crystal & symmetry & functional & maximum longitudinal piezoelectric coefficient e$_{33}$* [C/m²] \\
\hline
V$_2$NbO$_6$ & P1 & ML-r2SCAN+U and HSE06 & 1.7 \\
YInWO6 & P42nm & ML-r²SCAN & 0.5 \\
Y$_2$GeWO$_8$ & Pmm2 & ML-r²SCAN & 1.5 \\
NbRhBaO$_6$ & C2 & ML-r²SCAN & 0.6 \\